ML-r2SCAN gives amorphous Si56Te28S16 (remark: a learned potential made the glass) a zero-frequency dielectric constant of 10.7. ML-r2SCAN gives 79.5SiO$_2$–8.4B$_2$O$_3$–6La$_2$O$_3$–6Y$_2$O$_3$ glass (mol%) (remark: a learned potential made the glass) a zero-frequency dielectric constant of 6.59. ML-r2SCAN predicts that Ge$_{62}$Si$_7$Se$_{31}$ glass (remark: a learned potential made the glass) has a zero-frequency dielectric constant of 19.6. ML-r2SCAN predicts that amorphous In32Sn10Se58 (remark: a learned potential made the glass) has a zero-frequency dielectric constant of 21.6.